Output of a DFT surrogate for real and hypothetical materials (not first-principles results)

We ran ML-r²SCAN+rVV10 on Cd(0001) bonded to Mg-terminated MgB₂(0001) (remark: this method failed a lab check) and found that its work of separation is 1.47 J/m².

We ran ML-r²SCAN+rVV10 on W(110) bonded to Sr-terminated SrVO₃(001) (remark: this method failed a lab check) and found that its work of separation is 1.38 J/m².

We ran ML-r²SCAN+rVV10 on Pb(001) on IrSi(011) (MnP structure) (remark: this method failed a lab check) and found that its work of separation is 1.49 J/m².

We ran ML-r²SCAN+rVV10 on TiN(001) bonded to BaWO₄(001) (remark: this method failed a lab check) and found that its work of separation is 0.73 J/m².

When Ni(111) on Li2CO3(001) (zabuyelite structure) is calculated with ML-r²SCAN+rVV10 (remark: this method failed a lab check), the work of separation is 0.47 J/m².

We ran ML-r²SCAN+rVV10 on Pt3Sn(111) on PbWO4(001) (scheelite structure) (remark: this method failed a lab check) and found that its work of separation is 0.63 J/m².

When NiAl(110) bonded to LiCl(110) is calculated with ML-r²SCAN+rVV10 (remark: this method failed a lab check), the work of separation is 0.41 J/m².

When Pt(111) bonded to WSi₂(001) is calculated with ML-r²SCAN+rVV10 (remark: this method failed a lab check), the work of separation is 4.84 J/m².

We ran ML-r²SCAN+rVV10 on Mo(110) bonded to Si-terminated Ti₃SiC₂(0001) (remark: this method failed a lab check) and found that its work of separation is 4.89 J/m².

We ran ML-r²SCAN+rVV10 on Zn(0001) bonded to CeO₂(111) (remark: this method failed a lab check) and found that its work of separation is 0.92 J/m².

When Ta(110) on OsB2(110) (ruthenium diboride structure) is calculated with ML-r²SCAN+rVV10 (remark: this method failed a lab check), the work of separation is 5.23 J/m².

We ran ML-r²SCAN+rVV10 on Ga(010) bonded to PtSi(111) (remark: this method failed a lab check) and found that its work of separation is 2.18 J/m².

We ran ML-r²SCAN+rVV10 on W(110) bonded to Sr-terminated SrMoO₃(001) (remark: this method failed a lab check) and found that its work of separation is 1.46 J/m².

We ran ML-r²SCAN+rVV10 on Nb(110) bonded to W₂C(111) (remark: this method failed a lab check) and found that its work of separation is 4.40 J/m².

We ran ML-r²SCAN+rVV10 on Co(0001) bonded to 4H-structured SiC(10−10) (remark: this method failed a lab check) and found that its work of separation is 3.33 J/m².

We ran ML-r²SCAN+rVV10 on NiAl(110) on CeO2(111) (fluorite structure) (remark: this method failed a lab check) and found that its work of separation is 1.48 J/m².